Properties predicted by machine learning for known or invented materials:

We ran an ML model of the study of adsorption in HSE06 (starting from r2SCAN's structures) on the (012) surface of Ti3Nb2MoMn4 in P2/m and found that its HSE06 adsorption energy of CO is -2.8 eV.